Estimates, from a fitted model

# ML-estimated elastic constant C11 [gigapascals]; ML-estimated formation enthalpy [eV atom⁻¹]; ML-estimated average volume per atom [Å³]; ML-estimated Debye characteristic temperature [K]; ML-estimated highest zone-centre phonon frequency [cm-1]
I4<sub>1</sub>/amd SeI<sub>4</sub> 15.0 0.03 39.7 100 218
cerium oxyfluoride (CeOF) 207 -4.15 15.42 380 425
Mg<sub>3</sub>Mn<sub>4</sub>CdO<sub>12</sub> 305 -2.23 10.12 590 685
YPSe<sub>4</sub> 70 -0.99 26.4 200 466
InHf 172 -0.30 21.6 260 168
FeTa<sub>2</sub>LiBaO<sub>8</sub> 229 -2.86 12.13 420 874
Fd-3m Mn<sub>2</sub>Pr<sub>2</sub>O<sub>7</sub> 291 -2.87 11.75 520 679
rubidium calcium chloride (RbCaCl<sub>3</sub>) 52 -2.62 30.3 230 264
Ta<sub>0.81</sub>Mn<sub>2.19</sub> 243 -0.14 13.15 380 317
Ga<sub>7</sub>Nb<sub>8</sub> 287 -0.38 16.40 410 311
Yb<sub>0.98</sub>Fe<sub>0.02</sub> 26.2 -0.02 40.4 110 121
NiSr 54 -0.04 26.5 200 232
SnMgCl<sub>6</sub> 30.0 -1.54 25.0 210 349
Ba3Fe2Ge3O12 126 -2.38 15.55 370 866
Pt<sub>3</sub>Ce<sub>2</sub> 164 -1.10 21.4 180 173
Sr<sub>3</sub>LiSbO<sub>6</sub> 152 -2.69 13.83 420 728
DyV6Si6 329 -0.57 14.23 630 483
Na<sub>2</sub>Ba<sub>3</sub>Sb<sub>2</sub>Br<sub>3</sub>F<sub>15</sub> 49.5 -2.94 18.27 220 611
GaCu<sub>2</sub>Tm 147 -0.45 16.04 280 214
DyCo2B2C 318 -0.49 10.76 480 1030
Tm<sub>0.96</sub>Te<sub>0.99</sub>S<sub>0.01</sub> 156 -1.59 27.8 170 163
Pt<sub>0.972</sub>Ni<sub>0.028</sub> 343 0.04 15.00 240 197
Fm-3m TaC<sub>0.9212</sub>N<sub>0.0188</sub> 732 -0.74 10.99 590 607
MnSiS<sub>3</sub> 112 -0.95 20.3 290 607
R-3 PtFe<sub>2</sub>O<sub>4</sub> 283 -1.37 10.90 420 687
Sn<sub>2</sub>Ge 83 0.01 29.9 240 234
I4/mmm FeLa<sub>2</sub>Ge<sub>2</sub>Se<sub>4</sub> 99 -1.27 23.4 230 254
W<sub>0.7</sub>Re<sub>0.3</sub> 553 0.01 15.40 370 205
Mn23Ni54In23 142 -0.25 13.88 270 236
Mo0.82Ir0.18 462 -0.06 15.28 390 278
PtMo<sub>4</sub>Si<sub>3</sub> 381 -0.46 14.20 400 461
Co0.42MnGa2.58 172 -0.24 14.55 360 276